Estimates from a network trained on simulations for real and hypothetical materials (not simulated directly)

## MnIr₂S₄ (No. 227), temperature: 300 K
ML-r2SCAN meta-GGA results
phonon thermal conductivity (κph): 26.8 W/(m·K)

## C5H4CuO4 (P41212), at 300 K
ML-r2SCAN+rVV10 results
phonon thermal conductivity (κph): 1.52 W/(m·K)

## Ba16Sr7MgSe8O48 (Fmm2), at 300 K
ML-r2SCAN meta-GGA results
phonon thermal conductivity (κph): 1.07 W/(m·K)

## Mg₆Si₃Hg₃As₃P₇ (No. 12), temperature: 300 K
ML-r2SCAN meta-GGA results
phonon thermal conductivity (κph): 1.36 W/(m·K)

## NaLiY₂F₈ (No. 63), temperature: 300 K
ML-r2SCAN meta-GGA results
phonon thermal conductivity (κph): 2.78 W/(m·K)

## Zn₃BCr₈S₁₆ (No. 36), temperature: 300 K
ML-r2SCAN meta-GGA results
phonon thermal conductivity (κph): 13.3 W/(m·K)

## Mg₃MnS₄ (No. 156), temperature: 300 K
ML-r2SCAN meta-GGA results
phonon thermal conductivity (κph): 17.8 W/(m·K)

## MgHgTe₂ (No. 8), temperature: 300 K
ML-r2SCAN+rVV10 results
phonon thermal conductivity (κph): 0.80 W/(m·K)

## CdBe₃Se₄ (No. 160), temperature: 300 K
ML-r2SCAN meta-GGA results
phonon thermal conductivity (κph): 11.9 W/(m·K)

## In₃MoO₆ (No. 146), temperature: 300 K
ML-r2SCAN meta-GGA results
phonon thermal conductivity (κph): 11.8 W/(m·K)

## Ga₆CuAg₃Te₁₂Au₂ (No. 43), temperature: 300 K
ML-r2SCAN+rVV10 results
phonon thermal conductivity (κph): 0.42 W/(m·K)

## Mg₂MnInO₅ (No. 4), temperature: 300 K
ML-r2SCAN+U results
phonon thermal conductivity (κph): 7.8 W/(m·K)